Estimates from a network trained on simulations for real and hypothetical materials (not calculations):

Calculations on triclinic Ca5(AsO4)3F (calcium arsenate fluoride) (P-1) with ML-r²SCAN yield an electronic contribution to the dielectric constant of 2.95. With ML-r²SCAN, we obtain for orthorhombic La8Au3Ga (Cmc21) an E_form of -0.55 eV atom⁻¹. Calculations on the (001) surface of Ti3AlAuSi4 (Cmcm) with ML-r²SCAN yield a surface energy of 1.26 J/m². With ML-r²SCAN, we obtain for cubic Na8GeP4 (Fd-3m) an electron effective mass of 0.243 m_e. Calculations on a substitutional F impurity at the O site in monoclinic TiGe2O6 (C2/c) with ML-r2SCAN with HSE06 band edges (remark: further charges may be stable) yield a (+1/0) charge transition level above the VBM of 3.92 eV. Calculations on NbGa3 on GaP(110) with ML-r²SCAN yield a γ_int of 1.15 J/m². Calculations on monoclinic CuGe3 (P2/m) with ML-r²SCAN yield a Drude plasma frequency of 6.15 eV. Calculations on NaTaO3/Sr0.5Ca0.5SnO3 on SrTiO3(001) with an ML model of a dielectric-dependent hybrid with spin–orbit coupling (remark: this method failed a lab check) yield a valence band offset ΔE_v (positive if lower in the second layer) of 0.36 eV.